Q: What does ML-r²SCAN shifted to the HSE06 gap give for ScRbSi3O8 in P-1, No. 2?
A: The direct-transition absorption coefficient α(589 nm) is 0.0 per μm.